Estimated by a model fitted to DFT

film of MoSi2-type TaNi2(110) on ε-GaSe(0001) by ML-estimated r2SCAN+rVV10 (remark: this method failed a lab check: work of separation) → work of separation (WoS) 0.82 J/m²
film of pyrite-type PdSb2(110) on orthorhombic RuSb2(110) by ML-estimated r2SCAN+rVV10 (remark: this method failed a lab check: work of separation) → work of separation (WoS) 1.79 J/m²
Pb(001) on W-ended W2B(001) by ML-estimated r2SCAN+rVV10 (remark: this method has passed no lab check, and failed one on pairs that react) → interfacial cleavage energy 2.22 J/m²
film of monoclinic CoGe(001) on MAX-phase Ti2AlN(0001) by ML-estimated r2SCAN+rVV10 → work of separation (WoS) 4.56 J/m²